# A fitted model's guesses (not first-principles results)

formula & space group & theory & surface energy [J/m²] \\
\hline
orthorhombic MnPdGe (010) & Pmmn & ML-DFT-r2SCAN & 1.19 \\